A fitted model's guesses for materials that may not exist (not first-principles results)

| Compound | Space group | Theory | Effective mass of electrons [m₀] |
|---|---|---|---|
| Na14ZnCrO16 (sodium zinc chromium oxide) | Pmmm | ML-r2SCAN+U | 13.7 |
| Ba(AsF6)2 | P1 | ML-r2SCAN+rVV10 | 0.95 |
| AlCrO2(OH)2 | Pm | ML-r2SCAN+U | 3.0 |
| C13H11AsO4 | P-1 | ML-r2SCAN+rVV10 | 6.2 |
| C18H48GeSn4 | R3 | ML-r2SCAN+rVV10 | 0.97 |
| BaGeAs2 | I-42d | ML-r2SCAN+rVV10 | 0.39 |
| Li7HfMg7Be4P11 | R-3 | ML-DFT (r2SCAN) | 0.65 |
| K2LiAgTe2 (potassium lithium silver telluride) | Ibam | ML-r2SCAN+rVV10 | 0.234 |
| Y6MgMn3Fe4O22 | P1 | ML-r2SCAN+U | 3.2 |
| NaKTeO3 | P-3m1 | ML-DFT (r2SCAN) | 1.27 |
| NaCrNiCl6 (sodium chromium nickel chloride) | C222 | ML-r2SCAN+U | 8.9 |
| Na2Zn2NpO6 (sodium zinc neptunium oxide) | C2/m | ML-DFT (r2SCAN) | 9.4 |